Neural-network predictions for known or invented materials (not calculations)

With ML-HSE06, we obtain for La<sub>2</sub>CuSbS<sub>5</sub> in No. 36 an estimated E<sub>g</sub> of 0.99 eV.
With ML-r2SCAN, we obtain for a neutral Sr vacancy (V<sub>Sr</sub>) in ordered SrSe<sub>0.5</sub>Te<sub>0.5</sub> in No. 156 (Sr-rich conditions) a formation energy E<sub>f</sub> of 6.11 eV.
Calculations on Sn(100) on Sc2Si2O7(110) (thortveitite structure) with ML-r2SCAN+rVV10 with HSE06 band edges yield an electron Schottky barrier of 1.89 eV.
With ML-r2SCAN with HSE06 band edges, we obtain for a Li antisite on the Sr site (Li<sub>Sr</sub>) in Sr<sub>4</sub>Li<sub>2</sub>O<sub>7</sub> in No. 2 (remark: further charges may be stable) a charge-state transition level (+1/0) referenced to the VBM of 0.74 eV.
With ML-r2SCAN+U+rVV10, we obtain for Cu<sub>2</sub>CoH<sub>8</sub> in No. 2 a m<sub>e</sub>* of 0.85 m_e.
Calculations on a dilute Ir solute in Hf in P63/mmc with ML-r2SCAN yield a solution enthalpy referenced to the pure solute element of -0.38 eV.
With ML-r2SCAN with HSE06 band edges, we obtain for SrVO<sub>3</sub> in contact with H-terminated diamond (001) (remark: this method failed a lab check) an electron Schottky barrier of 4.32 eV.
With ML-r2SCAN, we obtain for the BeGaGeRu<sub>3</sub>Au<sub>2</sub>(102) surface in No. 38 an electron work function of 4.84 eV.
With ML-r2SCAN+rVV10, we obtain for AlN (10−10) covered by Ni (111) (remark: this method failed a lab check) a work of interfacial separation per unit area of 2.57 J m⁻².
Calculations on the Pr<sub>6</sub>N<sub>3</sub>S<sub>4</sub>Cl(210) surface in No. 62 with ML-r2SCAN+rVV10 yield a surface formation energy of 0.89 J m⁻².
Calculations on interstitial Mo (Mo<sub>i</sub>) diffusion in Mo<sub>3</sub>Sn in No. 223 (path: the easiest) with ML-r2SCAN on a learned potential's paths yield a migration barrier of 0.51 eV.
With ML-r2SCAN, we obtain for the scandium phosphate(100) surface in No. 141 an ionization energy of 7.89 eV.
With ML-r2SCAN and HSE06, we obtain for Sr<sub>2</sub>ZnRhO<sub>6</sub> in No. 2 a static relative permittivity of 28.0.
With ML-r2SCAN+rVV10, we obtain for non-crystalline Si<sub>29.9</sub>Nb<sub>4.5</sub>O<sub>55.2</sub>N<sub>10.5</sub> (remark: a learned potential made the glass) a Young's modulus of 86 GPa.
Calculations on the TiNbNi<sub>2</sub>O<sub>9</sub>Br(110) surface in No. 85 with ML-r2SCAN+U+rVV10 yield an ionization energy of 7.13 eV.
Calculations on ordered Ba<sub>3</sub>In<sub>0.5</sub>Ga<sub>0.5</sub>O in No. 129 with ML-HSE06 yield an estimated E<sub>g</sub> of 0.00 eV.
With ML-r2SCAN+rVV10 with HSE06 band edges, we obtain for Sr-terminated SrHfO<sub>3</sub> (010) covered by Re (0001) an electron Schottky barrier of 2.22 eV.
With an ML model of the study of a defect (r2SCAN, against HSE06's band edges), we obtain for N on H's site in Na4RuH6 in R-3c (remark: further charges may be stable) a mid-gap defect formation energy in the most favourable chemical-potential limit of 1.37 eV.
Calculations on SnBr4·5H2O in C2/c with ML-r2SCAN+rVV10 yield an estimated E<sub>g</sub> of 2.86 eV.
Calculations on non-crystalline Ge<sub>2</sub>N<sub>5</sub>Te<sub>3</sub> with ML-r2SCAN with HSE06's shift (remark: a learned potential made the glass; this method failed a lab check) yield an estimated Tauc bandgap E<sub>g</sub> of 1.55 eV.
Calculations on an amorphous Ge<sub>0.8</sub>Sr<sub>0.2</sub>O<sub>1.8</sub>/4H-SiC gate stack with ML-r2SCAN with hybrid band edges (remark: a learned potential made the glass; this method failed a lab check) yield a ΔE<sub>c</sub> (insulator relative to the semiconductor) of 0.08 eV.
Calculations on Ag2Ga2Te3Se in C2 with ML-DD-r2SCANH with spin-orbit coupling yield an estimated E<sub>g</sub> of 1.25 eV.
Calculations on the IrSiSe<sub>3</sub>(21-31) surface in No. 148 with ML-r2SCAN yield a surface formation energy of 0.43 J m⁻².
With ML-r2SCAN+rVV10, we obtain for the (010) surface of Ho2ZrS5 in Pbam (remark: 4f levels left out) an ionization energy of 6.32 eV.